Neural-network predictions for materials that may not exist (not simulated directly):

Compound & Space group & System & Method & Remark & Result \\
\hline
Pm-3m ScF3(110) on R-3m TlBiS2(10-11), fit 2 & - & - & ML-r²SCAN+rVV10 & this method failed a lab check & work of separation 0.5 J/m² \\
CdSe/Al0.625Ga0.375Sb on GaSb(001) & - & - & ML-HSE06 with spin–orbit coupling & this method failed a lab check & electron barrier from the first layer into the second 1.2 eV \\
RaPa$_{2}$S$_{6}$ & P$\bar{3}$1m, No. 162 & B atom occupying a S lattice site & ML-r²SCAN+rVV10 with HSE06 band edges & further charges may be stable & transition level above valence band (0/-1) 1.8 eV \\
TcGe$_{9}$Mo$_{7}$S$_{31}$ & Amm2, No. 38 & - & ML-r²SCAN+rVV10 & - & estimated band gap 0.6 eV \\